non-crystalline TiHfB (atomic ratio Ti:Hf:B = 72:8:20) by ML-r²SCAN (remark: a learned potential made the glass) => mass density (ρ) 5.53 g/cm^3